| Crystal | Space group | Case | Method | H adsorption energy (RPBE) [eV] |
|---|---|---|---|---|
| tetragonal SrMgBi2 | I4/mmm, No. 139 | (001) surface | ML-RPBE | 0.04 |